ML estimates for real and hypothetical materials.

[ML-r2SCAN+rVV10] Ni(C2H8N2)(C2O4) [C2/m]: F_vib including zero-point energy at 50 K = 205.9 meV per atom
[ML-DFT-r2SCAN] monoclinic Ba4Ag4Te2SeSF4 [No. 14]: F_vib including zero-point energy at 50 K = 21.9 meV per atom
[ML-DFT-r2SCAN] orthorhombic MoPt2B4 [No. 71]: F_vib including zero-point energy at 50 K = 70.3 meV per atom
[ML-DFT-r2SCAN] tetragonal ZnSnP2 [No. 115]: F_vib including zero-point energy at 50 K = 40.3 meV per atom